Estimated by a model fitted to DFT

Ag2GeS3(100) [Cmc21]/ZrO2(101) [P42/nmc] by ML-predicted r2SCAN+rVV10 -> separation work 0.4 J/m2
Ta2C(0001) [P-3m1]/TaGe2(10-11) [P6222] by ML-predicted r2SCAN+rVV10 -> separation work 4.23 J/m2